Machine-learning estimates, not calculations

compound & space group & case & theory & remark & result \\
\hline
monoclinic HfO2 & P21/c & C on Hf's site next to Se on O's site & ML-predicted HSE06 & shallow levels aren't counted & (+6/+8) defect level above the top of the valence band 0.28 eV \\
2H-MoS$_2$ & P6$_3$/mmc & Mo-site Cu neighboring Mo-site Al & ML-predicted HSE06 & shallow levels aren't counted & acceptor ionization energy (−1/0) 0.12 eV \\
4H-SiC & - & N interstitial neighboring a F interstitial & ML-HSE06 & shallow levels aren't counted & (+1/+2) defect level above the top of the valence band 0.85 eV \\
GaP & - & N interstitial neighboring Ga-site Al & estimated HSE06 & shallow levels aren't counted & acceptor ionization energy (−1/0) 0.99 eV \\
AlN & - & N self-interstitial neighboring N-site As & ML-estimated HSE06 & shallow levels aren't counted & acceptor ionization energy (−1/0) 3 eV \\
α-Al$_2$O$_3$ & - & Cl interstitial neighboring Al-site Sn & estimated HSE06 & shallow levels aren't counted & (+1/+2) defect level above the top of the valence band 2.75 eV \\
beta-Ga2O3 & C2/m & Ta on Ga's site next to W on Ga's site & ML-predicted HSE06 & shallow levels aren't counted & (+3/+4) defect level above the top of the valence band 1.7 eV \\
GaN & - & Ga-site Zn neighboring Ga-site Mn & ML-predicted HSE06 & shallow levels aren't counted & acceptor ionization energy (−1/0) 1.33 eV \\
monoclinic ZrHfO$_4$ & Pc & Hf-site Na neighboring O-site C, ordered alloy & surrogate HSE06 & shallow levels aren't counted & (+3/+5) defect level above the top of the valence band 1.05 eV \\
low quartz (SiO$_2$) & - & O-site Se neighboring Si-site Ge & ML-HSE06 & shallow levels aren't counted & acceptor ionization energy (−1/0) 6.79 eV \\
h-BN & P6$_3$/mmc & B-site K neighboring B-site K & surrogate HSE06 & shallow levels aren't counted & (−2/0) defect level above the top of the valence band 2.99 eV \\
2H-WSe$_2$ & - & O interstitial neighboring W-site C & ML-HSE06 & shallow levels aren't counted & acceptor ionization energy (−1/0) 0.71 eV \\
alpha-quartz GeO2 & P3121 & C on O's site next to Mo on Ge's site & ML-HSE06 & shallow levels aren't counted & (+3/+4) defect level above the top of the valence band 0.87 eV \\
ZnO & - & N interstitial neighboring Zn-site Al & ML-estimated HSE06 & shallow levels aren't counted & (+1/+2) defect level above the top of the valence band 0.35 eV \\
Si & - & Na interstitial neighboring a Li interstitial & ML-estimated HSE06 & shallow levels aren't counted & (0/+2) defect level above the top of the valence band 0.98 eV \\
Ge & - & Co interstitial neighboring substitutional O & ML-predicted HSE06 & shallow levels aren't counted & (0/+1) defect level above the top of the valence band 0.35 eV \\
cubic In$_2$O$_3$ & - & In-site W neighboring In-site Mo & surrogate HSE06 & shallow levels aren't counted & (+3/+4) defect level above the top of the valence band 2 eV \\
m-ZrO$_2$ & - & Zr-site Ti neighboring O-site Te & ML-estimated HSE06 & shallow levels aren't counted & (+4/+6) defect level above the top of the valence band 0.62 eV \\
monoclinic ZnGaInO$_4$ & P2/m & O-site vacancy neighboring Zn-site Si, ordered alloy & ML-estimated HSE06 & shallow levels aren't counted & (+2/+4) defect level above the top of the valence band 2.24 eV \\
rhombohedral AlLaO$_3$ & R$\bar{3}$c & Cl interstitial neighboring a La-site vacancy & ML-estimated HSE06 & shallow levels aren't counted & (−3/−2) defect level above the top of the valence band 2.99 eV \\
beta-Si$_3$N$_4$ & - & H interstitial neighboring antisite N on the Si sublattice & surrogate HSE06 & shallow levels aren't counted & (−4/−3) defect level above the top of the valence band 4.82 eV \\
hexagonal La2O3 & P-3m1 & Be on La's site next to Sr on La's site & estimated HSE06 & shallow levels aren't counted & (−4/−3) defect level above the top of the valence band 5.18 eV \\
zircon (ZrSiO$_4$) & - & Zr-site La neighboring Si-site C & ML-estimated HSE06 & shallow levels aren't counted & (0/+1) defect level above the top of the valence band 0.34 eV \\